ML estimates for materials that may not exist

With ML-HSE06, we obtain for the F_Se defect in GeIrSe (space group P2₁, monoclinic) (remark: further charges may be stable) a transition level above valence band (+1/0) of 0.5 eV.